Estimated by a model fitted to DFT

Crystal & Symmetry & Case & Functional & Result \\
\hline
Si-I & - & extra, interstitial lithium atom beside a cobalt interstitial & ML-predicted HSE06 & energy gain upon Co_i(0) + Li_i(+1) + e⁻ → Co_i–Li_i(0) 0.27 eV \\
rutile SnO2 & - & Si on Sn's site next to Zr on Sn's site & estimated HSE06 & binding energy for Si_Sn(+1) + Zr_Sn(0) → Si_Sn–Zr_Sn(+1) 0.34 eV \\
ferroelectric orthorhombic HfO2 & - & nitrogen atom occupying an oxygen site beside lutetium substituting for hafnium & ML-estimated HSE06 & reaction energy gain for Lu_Hf(-1) + N_O(0) → Lu_Hf–N_O(-1) -0.11 eV \\
diamond-cubic Ge & Fd-3m & Bi on Ge's site next to interstitial vanadium (V, which isn't a vacancy) & surrogate hybrid DFT (HSE06) & binding energy (energy released on pairing) for ($\mathrm{Bi_{Ge}}$–$\mathrm{vanadium_{i}}$)$^{+1}$ formed from $\mathrm{Bi_{Ge}}^{+1}$ + $\mathrm{vanadium_{i}}^{0}$ 0.23 eV \\
4H-SiC & - & first-neighbour pair formed by one S atom in place of a host C atom and F substituting for Si & ML-predicted HSE06 & binding energy for all-neutral constituents 4.53 eV \\
bixbyite In2O3 & - & extra H atom between lattice sites and one S atom in place of a host O atom side by side & ML-HSE06 & binding energy for S_O(0) + H_i(+1) → S_O–H_i(+1) 0.15 eV \\
α-Al2O3 & R-3c & Li_i interstitial beside Nb in place of one Al atom & estimated HSE06 & neutral complex dissociation energy 1.98 eV \\
wurtzite AlN & - & Mn on Al's site next to Y on Al's site & estimated HSE06 & binding energy with the Fermi level at the valence band's top 0.05 eV \\
hexagonal La2O3 & - & Ga on the O sublattice in the first coordination shell of Al on the La sublattice & estimated HSE06 & stabilization energy of the pair in Al_La(0) + Ga_O(-1) → Al_La–Ga_O(-1) 1.3 eV \\
fluorite CaF2 & - & Ge on Ca's site next to interstitial Cu & surrogate HSE06 & neutral-state association energy 1.91 eV \\
rutile TiO2 & - & complex of the Nb_Ti substitutional defect and the Fe_Ti substitutional defect at nearest-neighbour separation & surrogate HSE06 & binding energy associated with Fe_Ti(-2) + Nb_Ti(+1) → Fe_Ti–Nb_Ti(-1) 0.18 eV \\
2H-WS2 & P63/mmc & Y_W substitutional defect adjacent to the Re-on-W substitution & ML-HSE06 & defect-pair binding energy for Re_W(+1) + Y_W(-1) → Re_W–Y_W(0) 0.63 eV \\
β-Ga2O3 & - & Zr replacing a Ga atom beside F at an O site & ML-estimated HSE06 & binding energy (positive if they attract) (F_O(+1) + Zr_Ga(+1) → F_O–Zr_Ga(+2)) -0.62 eV \\
wurtzite GaN & P63mc & C on N's site next to F on N's site & ML-predicted HSE06 & binding energy (Fermi level at the valence band's top) 0.01 eV \\
rhombohedral LaAlO3 & R-3c & In on La's site next to Zr on Al's site & estimated HSE06 & binding energy (positive if they attract) (In_La(0) + Zr_Al(+1) + 2 e⁻ → In_La–Zr_Al(-1)) 0.27 eV \\
InGaZnO4 & P2/m & Sn_In-Y_Ga complex, an ordered alloy & surrogate HSE06 & binding energy with the Fermi level at mid-gap 0.04 eV \\
zinc-blende GaAs & - & Se on As's site next to interstitial Co & estimated HSE06 & binding energy at E_F = mid-gap -0.38 eV \\
zinc-blende SiGe & - & interstitial Co atom paired with the O_i defect at nearest-neighbour distance, an ordered alloy & estimated HSE06 & association energy for Co_i(0) + O_i(0) → Co_i–O_i(0) 0.37 eV \\